Surrogate-model predictions

Crystal & Theory & Interface separation energy [J m⁻²] \\
\hline
cubic MgAg(100)/hexagonal LaZn$_{5}$(11-21) interface & surrogate r2SCAN+rVV10 & 2.04 \\
hexagonal WN(10-10)/tetragonal NbAs(103) interface & surrogate r2SCAN+rVV10 & 1 \\